These calculated values have been blurred a little, so none is exact

Calculations on interstitial Cl in the +1 charge state in wurtzite GaN with approximate r2SCAN yield a migration enthalpy (in all three dimensions) of 1.25 eV.
With approximate HSE06, we obtain for Si occupying one B site immediately neighbouring N on the B sublattice in bulk hexagonal BN (remark: the host may rearrange around N_B–Si_B(0)) a charge-neutral pair binding energy of 0.56 eV.
Calculations on F on O's site in HfZrO4 [Pc] (an ordered alloy) with approximate HSE06 yield a 0/-1 level relative to the VBM of 5.02 eV.
Calculations on Ru_i^+1 in HfO2 (polar orthorhombic, unpaired electrons: 1) with approximate HSE06 yield an activation energy for migration (along [0 0 1]) of 2.06 eV.
Calculations on a complex of O occupying one S site and the Cl_S substitutional defect at nearest-neighbour separation in 2H-MoS2 with approximate HSE06 yield a neutral complex dissociation energy of -0.15 eV.
Calculations on the +3 state of mobile interstitial La in garnet Y3Al5O12 with approximate HSE06 (remark: r2SCAN's barrier changed by -0.34 eV from the smaller supercell to the larger, so it may not be converged in the cell's size; In r2SCAN a form with the displaced host atom further from the guest, or the host further rearranged, lies up to 0.4 eV below the lowest compact form) yield a migration barrier (in all three dimensions) of 1.6 eV.
With approximate r2SCAN, we obtain for mobile interstitial Hf, q = +4 in BeO (wurtzite) a kinetic barrier to long-range diffusion (within the (0 0 1) plane) of 1.31 eV.
With approximate r2SCAN, we obtain for the Au_Ti-V_Ti pair in Ti [P63/mmc] (hcp) an activation energy for migration (within the (0 0 1) plane) of 0.36 eV.